Values estimated by a neural network for possibly hypothetical materials

We ran ML-r²SCAN+rVV10 shifted to the HSE06 gap on CaGe3Te4 (I4/m) and found that its refractive index for 589 nm light polarised normal to the c axis is 5.15.